Machine-learning estimates, not calculations

With surrogate r2SCAN+rVV10, we obtain for P63/mmc BaNiO3(10-10) on P42/mnm ZnF2(101) a W_sep of 0.7 J m-2.
Calculations on NiAl(110) grown on AgInSe₂(110) with surrogate r2SCAN+rVV10 (remark: this method failed a lab check: work of separation) yield a W_sep of 1.2 J m-2.
Calculations on Im-3m K(110) on C2/c BiVO4(11-1) with surrogate r2SCAN+rVV10 (remark: this method failed a lab check: work of separation) yield a W_sep of 1.1 J m-2.
With surrogate r2SCAN+rVV10, we obtain for Cmce Ga(100) on P63/mmc Hf2S(0001) a W_sep of 3.3 J m-2.
With surrogate r2SCAN+rVV10, we obtain for MoN(112̄0) grown on MoP(0001) a W_sep of 4.9 J m-2.
Calculations on Au(100) grown on YPd₃(111) with surrogate r2SCAN+rVV10 yield a W_sep of 3 J m-2.
Calculations on AlInN₂(100) [wurtzite (11-20)] grown on LiCoO₂(101̄4) with surrogate r2SCAN+rVV10 yield a W_sep of 2.2 J m-2.
With surrogate r2SCAN+rVV10, we obtain for Ta(110) grown on LuPd(111) a W_sep of 3.2 J m-2.
Calculations on Fm-3m K2Se(110) on C2/c Nb2O5(100) with surrogate r2SCAN+rVV10 yield a W_sep of 0.5 J m-2.
Calculations on BaSb₂O₆(112̄0) grown on hexagonal MoS₂(0001) with surrogate r2SCAN+rVV10 yield a W_sep of 0.3 J m-2.
Calculations on Cu3Au(111) on WSi2(101) (molybdenum disilicide structure) with surrogate r2SCAN+rVV10 (remark: this method has passed no lab check, and failed one on pairs that react) yield a W_sep of 3.1 J m-2.
Calculations on Fm-3m Au(100) on Fd-3m HfW2(100) with surrogate r2SCAN+rVV10 yield a W_sep of 4.5 J m-2.
Calculations on Sc(0001) on Ga₂O₃(112̄0) (corundum type) with surrogate r2SCAN+rVV10 (remark: this method failed a lab check: a work of adhesion's change between two substrates) yield a W_sep of 3.9 J m-2.
With surrogate r2SCAN+rVV10, we obtain for Cu(110) grown on Zn₂PN₃(100) (remark: this method failed a lab check: work of separation) a W_sep of 1.7 J m-2.
Calculations on ZnGa₂O₄(110) grown on cubic SrZrO₃(110) with surrogate r2SCAN+rVV10 yield a W_sep of 2.8 J m-2.
With surrogate r2SCAN+rVV10, we obtain for R-3m Sb(0001) on P42/nmc ZrO2(101) (remark: this method failed a lab check: work of separation) a W_sep of 0.4 J m-2.
With surrogate r2SCAN+rVV10, we obtain for SiC₂N₄(100) grown on CdO(100) a W_sep of 1.3 J m-2.
Calculations on FeP₂(101) grown on Si(110) with surrogate r2SCAN+rVV10 yield a W_sep of 2.6 J m-2.
Calculations on tetragonal MoO₂(100) grown on SrBi₂Ta₂O₉(100) with surrogate r2SCAN+rVV10 (remark: this method failed a lab check: work of separation) yield a W_sep of 1.3 J m-2.
Calculations on Ti₃Al(101̄0) grown on RbNdSe₂(101̄4) with surrogate r2SCAN+rVV10 (remark: this method failed a lab check: work of separation) yield a W_sep of 1.6 J m-2.
With surrogate r2SCAN+rVV10, we obtain for P6/mmm NbAu2(10-10) on Cmcm ScGe(010) a W_sep of 3 J m-2.
Calculations on ZrRu(111) grown on Ta(111) with surrogate r2SCAN+rVV10 yield a W_sep of 6.6 J m-2.
With surrogate r2SCAN+rVV10, we obtain for Nb₃Pt(100) grown on Ca(110) a W_sep of 2.3 J m-2.
With surrogate r2SCAN+rVV10, we obtain for Fm-3m Ni(110) on Fm-3m Au(110) a W_sep of 3.2 J m-2.